Estimates from a network trained on simulations for known or invented materials (not simulated directly)

* glassy tin-germanium-tellurium (35 at.% Sn, 18 at.% Ge and 47 at.% Te): ML-r2SCAN+rVV10 (remark: a learned potential made the glass) mean coordination number 3.0